Estimates for ideal, clean interfaces

Compound & Functional & Remark & Work of separation [J m-2] \\
\hline
ScB2(0001) with a bcc W(110) overlayer & surrogate r2SCAN+rVV10 & - & 6.39 \\
R-3m Bi4Se3(0001) on Pm-3m AuZn(111) & surrogate r2SCAN+rVV10 & - & 0.98 \\
Ag(100) with a Cu3Au(100) overlayer & surrogate r2SCAN+rVV10 & - & 2.81 \\
Ti3O(10-10) with a HoS(100) overlayer & surrogate r2SCAN+rVV10 & - & 2.12 \\
Zr(10-10) with a LuRh2(100) overlayer & surrogate r2SCAN+rVV10 & - & 4.73 \\
YI3(0001) with a Sb(0001) overlayer & surrogate r2SCAN+rVV10 & this method failed a lab check: work of separation & 0.24 \\
LaNi2(100) with a TiGa3(001) overlayer & surrogate r2SCAN+rVV10 & - & 3.07 \\
ScAl3N4(010) [wurtzite (11-20)] with an AlN(11-20) overlayer & surrogate r2SCAN+rVV10 & - & 4.61 \\